ML estimates for real and hypothetical materials (not simulated directly).

When TiPdGe/In2AsP (001) is calculated with ML-r²SCAN, the interfacial energy is 0.54 J/m2.
We ran ML-r²SCAN on cobalt/aluminum antimonide (110) and found that its interfacial energy is 1.56 J/m2.
We ran ML-r²SCAN on Ti3Rh5 on GaN(0001) and found that its interfacial energy is 1.68 J/m2.
When TaRh3 on α-Ga2O3(0001) is calculated with ML-r²SCAN, the interfacial energy is 1.65 J/m2.
When Ta2Si on CdTe(110) is calculated with ML-r²SCAN, the interfacial energy is 1.50 J/m2.
We ran ML-r²SCAN on HfN on 3C-SiC(110) and found that its interfacial energy is 1.84 J/m2.
We ran ML-r²SCAN on Mo2N on AlGaN2(0001) and found that its interfacial energy is 1.25 J/m2.
When Ti2AlN/zinc oxide (000-1) is calculated with ML-r²SCAN, the interfacial energy is -4.64 J/m2.
When NiGe on AlGaSb2(110) is calculated with ML-r²SCAN, the interfacial energy is 0.80 J/m2.
When MoIr/indium arsenide (001) is calculated with ML-r²SCAN, the interfacial energy is 1.26 J/m2.
We ran ML-r²SCAN on nickel monophosphide/AlGaN2 (10-10) and found that its interfacial energy is 1.72 J/m2.
We ran ML-r²SCAN on Nb2AlC on O-terminated diamond(001) and found that its interfacial energy is -4.43 J/m2.